# Values estimated by a neural network for known or invented materials (not simulated directly)

ML-r2SCAN+U shifted to the HSE06 gap run on Fr2KFeF6 in No. 225 finished: estimated absorption edge offset above E_g = 1.348 eV
ML-DFT (r2SCAN) run on Al16Fe3Co9Pt4 in P4/mmm finished: N(E_F) = 0.243 per eV per atom
ML-DFT (r2SCAN) run on Ba6AgSi2 in Immm finished: N(E_F) = 0.555 per eV per atom
ML-r2SCAN+rVV10 run on Cc Cu2SiS3(010) on Fd-3m Si(110) finished: minimum distance across the interface d_min = 2.22 Å
ML-r2SCAN+rVV10 and r2SCAN run on SnH5V2PO3 in Cc finished: maximum polar-mode LO frequency ω_LO = 2480 cm⁻¹
ML-DFT (r2SCAN) run on Pt3Au in P2/m finished: mean atomic volume = 15.7 Å³/atom
ML-r2SCAN with HSE06's shift run on a-ZnO-In2O3-ZrO2 (21.2 mol% In2O3 and 6.1 mol% ZrO2, balance ZnO) (remark: a learned potential made the glass; this method failed a lab check) finished: refractive index at a wavelength of 633 nm = 2.131
ML-r2SCAN+rVV10 shifted to the HSE06 gap run on FrLiCdS2 in No. 119 finished: optical absorption edge at 1 μm⁻¹ (direct transitions only) = 3.08 eV